{"compound": "monoclinic KPrSiSe₄", "space_group": "P2₁", "method": "ML-r2SCAN and r2SCAN+rVV10", "static dielectric constant": 9.9}
{"compound": "triclinic Ag₂Cr₃Zr₄Si₃O₂₄", "space_group": "P1", "method": "ML-r2SCAN", "static dielectric constant": 10.9}